Estimates for ideal, clean interfaces

Compound; Functional; Remark; Work of separation [J/m²]
ErAuSn(110) (F-43m) with a Bi₂S₃(100) (Pnma) overlayer; estimated r²SCAN+rVV10; -; 1.38
Pb(100) (Fm-3m) with an YGe₃(021) (Cmcm) overlayer; estimated r²SCAN+rVV10; -; 1.05
Ti₉Se₂(010) (Pbam) with a Ni(110) (Fm-3m) overlayer; estimated r²SCAN+rVV10; -; 3.58
Fd-3m YNi2(110) on Pnma Pt2Ge3(100); estimated r²SCAN+rVV10; -; 3.5
Os(0001) on SrHfO₃(001); estimated r²SCAN+rVV10; this method failed a lab check: a work of adhesion's change between two substrates; 1.47
Nb(110) on N-terminated Ti₃AlN(001); estimated r²SCAN+rVV10; this method has passed no lab check, and failed one on pairs that react; 3.58
GaN(110) (F-43m) with a Pd₂B(010) (Pnnm) overlayer; estimated r²SCAN+rVV10; this method failed a lab check: work of separation; 2.53
Co₂B(101) (I4/mcm) with a Cu(111) (Fm-3m) overlayer; estimated r²SCAN+rVV10; -; 3.51
TiAl(101) (P4/mmm) with a NbN(10-10) (P-6m2) overlayer; estimated r²SCAN+rVV10; -; 3.25
FeP₂(001) (Pnnm) with a Ta₂B(101) (I4/mcm) overlayer; estimated r²SCAN+rVV10; this method failed a lab check: work of separation; 4.24
AlSb(110) (F-43m) with a ZrO₂(100) (P4₂/nmc) overlayer; estimated r²SCAN+rVV10; -; 1.23
TaP(101) (I4₁md) with an Ag(111) (Fm-3m) overlayer; estimated r²SCAN+rVV10; -; 2.08
Pa(110) (I4/mmm) with a NdHg(111) (Pm-3m) overlayer; estimated r²SCAN+rVV10; -; 2.62
LaTe(100) (Fm-3m) with a CuS(0001) (P6₃/mmc) overlayer; estimated r²SCAN+rVV10; -; 2.19
MoB₂(01-12) (R-3m) with a LaPb₃(111) (Pm-3m) overlayer; estimated r²SCAN+rVV10; -; 2.23
RuSi(110) (P2₁3) with an AgAlTe₂(101) (I-42d) overlayer; estimated r²SCAN+rVV10; -; 1.18